ML estimates (not first-principles results):

Calculations on the AlN(10-10)–Zn interface with ML-r²SCAN yield an interface energy of 1.8 J/m2.
Calculations on AgTcF6 in R-3 with ML-r²SCAN yield an estimated band gap of 0.0 eV.
With ML-r2SCAN+U, we obtain for Cr2TiO6 in P42/mnm a formation energy of -2.4 eV atom⁻¹.
With ML-r2SCAN on a learned potential's paths, we obtain for Amᵢ migration in orthorhombic ScAm₂TaO₇ in #74 (ion charge: 1, path: the easiest) a migration energy barrier of 1.6 eV.
Calculations on Au(111) on Nb2O5(111) (B-type pentoxide structure) with ML-r2SCAN+rVV10 (remark: this method failed a lab check) yield an ideal work of separation (W_sep) of 0.5 J/m2.
With ML-RPBE, we obtain for orthorhombic Sr₂Pd₄Ga₃(110) in #64 a ΔE_ads(CO) at the RPBE level of -0.9 eV.
With ML-r2SCAN+rVV10, we obtain for the (110) face of tetragonal BiSCl (bismuth thiochloride) in #98 a γ_surf of 0.3 J/m2.
Calculations on orthorhombic Na₃MoAs₃ in #36 with ML-r²SCAN yield a shear modulus of elasticity of 15 GPa.
Calculations on La7Rh3 in P63mc with ML-r²SCAN yield a ρ(300 K) of 327 μΩ-cm.
With ML-r2SCAN with HSE06 band edges, we obtain for the point defect In_Sr in orthorhombic SrIn₂S₄ (strontium thioindate) in #66 (at the chemical potential limit most favorable to the defect) (remark: further charges may be stable) an E_form (EF at midgap) of 1.3 eV.
With ML-r2SCAN+rVV10, we obtain for monoclinic Li₃₁CdO(CN₂)₁₅(OH) in #8 a formation energy of -0.8 eV atom⁻¹.
With ML-HSE06 with spin–orbit coupling, we obtain for AlAs0.625P0.375/InP on In0.6875Ga0.3125As(001) (remark: this method failed a lab check) a conduction band step from the first layer to the second layer of -0.2 eV.
With ML-r2SCAN+rVV10 with HSE06 band edges, we obtain for 1L-GeS/Re(0001) (remark: this method failed a lab check) a φBn of 1.0 eV.
With ML-r²SCAN, we obtain for TaCuGa3 in Cmcm an ωp of 4.0 eV.
Calculations on RbAuO2 in Cmcm with ML-HSE yield an estimated band gap of 3.3 eV.
Calculations on N on O's site in AgVO3·H2O in Pnma with ML-HSE (remark: further charges may be stable) yield an ε(0/-) − Ev of 1.3 eV.
Calculations on tetragonal La₈Pd₉Se₁₂(110) in #122 (from the bulk band edges) with ML-HSE yield an E_vac − E_VBM of 4.7 eV.
With ML-r²SCAN, we obtain for orthorhombic CaEu₃Lu₂Ir₂O₁₂ in #47 a formation energy of -2.7 eV atom⁻¹.
Calculations on tetragonal LaNiC₂ (lanthanum nickel dicarbide) in #129 with ML-r2SCAN, quasi-harmonic to first order yield an αV/3 at 300 K (r2SCAN) of 10 10⁻⁶/K.
With ML-r2SCAN+rVV10, we obtain for P-3m1 Hf₂N₂S(01-11) covered by Fm-3m SrCl₂(111) (remark: this method failed a lab check) a separation work of 0.6 J/m2.
With ML-r²SCAN, we obtain for the neutral point defect Va_O in orthorhombic RbCa₂₃BiZr₃O₃₂ in #38 (O-rich) a defect formation enthalpy ΔHf of 2.5 eV.
Calculations on Zn on Se's site in Y2Se3 in Fddd (in the growth that favours it most) with ML-r2SCAN+rVV10 with HSE06 band edges (remark: further charges may be stable) yield an E_form (EF at midgap) of 1.6 eV.
Calculations on non-crystalline Ga₃₇Se₃₂Sb₁₈S₁₃ with ML-HSE (remark: a learned potential made the glass) yield an estimated band gap (tail states excluded) of 2.0 eV.
With ML-r2SCAN+rVV10, we obtain for 1L-MoSSe (S side down)/Al(111) an unrelaxed separation energy per unit area of 0.5 J/m2.